Values estimated by a neural network for real and hypothetical materials (not first-principles results)

Formula, Theory, Remark, Electron barrier from the first layer into the second [eV]
"In0.1875Al0.125Ga0.6875As/Zn0.75Cd0.1875Mg0.0625S0.375Se0.625 heterostructure, coherently strained to (001)-oriented InP", ML-HSE06 with spin–orbit coupling, this method failed a lab check, 0.26
"In0.5Al0.125Ga0.375As/AlAs0.25Sb0.75 heterostructure, coherently strained to (001)-oriented InP", ML-HSE06 with spin–orbit coupling, this method failed a lab check, 0.76